a-Pr₀.₉Ti₀.₁O₁.₅₅/1L MoS₂ stack | ML-r2SCAN with hybrid band edges (remark: a learned potential made the glass; this method failed a lab check; 4f levels left out) | conduction band offset (Pr₀.₉Ti₀.₁O₁.₅₅ relative to MoS₂): 3.59 eV
GaN/In₀.₀₆₂₅Ga₀.₉₃₇₅N grown on ZnO(101̄0) | ML-HSE06 with spin–orbit coupling (remark: this method failed a lab check) | hole barrier from GaN into In₀.₀₆₂₅Ga₀.₉₃₇₅N: -0.04 eV
Zr₂MgSc₉ [P4/mmm] | ML-r2SCAN | modulus of rigidity: 31.3 GPa
TiHfTe₄(010) surface [Amm2] | ML-rev-vdW-DF2 | workfunction: 4.99 eV
amorphous As42Se51S7 | ML-r2SCAN (remark: a learned potential made the glass) | static relative permittivity: 11.2
GdBa₅Te₄S₂O [P2/c], absolute temperature 300 K | ML-r2SCAN+rVV10 | isotopically pure lattice thermal conductivity: 1.28 W m-1 K-1
Pr₂Pb₂O₇ pyrochlore | ML-r2SCAN | CBM effective mass: 0.36 m_0
AgMgRhCl6 [P-31c] | ML-r2SCAN | ε_elec from r2SCAN: 4.12
Mg4V2Ni6P3Pd12 [P21/m] | ML-r2SCAN | bulk modulus B_0: 159 GPa
Zr6GeSe4S13 [Pbca] | ML-r2SCAN+rVV10 | estimated band-gap energy: 0.99 eV
LaSeBO5 [P-1], Co on B's site | an ML model of the study of a defect (r2SCAN, against HSE06's band edges, with one trapped carrier's self-interaction removed) (remark: further charges may be stable) | defect formation energy for a midgap Fermi level, minimized over the allowed atomic chemical potentials: 0.28 eV
Ga₂Mg₂S₅(112̄1) surface [P3̄m1] | ML-RPBE | oxygen adsorption energy calculated with the RPBE functional: 1.61 eV
AgV3O6 [P63/mcm] | ML-HSE06 | estimated band-gap energy: 0.87 eV
V₂NaRbO₆ [C2/c] | ML-r2SCAN | CBM effective mass: 7.8 m_0
AlSb(112̄0) surface [P6₃mc] | ML-r2SCAN+rVV10 | surface energy σ: 0.67 J/m^2
Co₃YP₂ [C2/m] | ML-r2SCAN | plasma frequency: 1.82 eV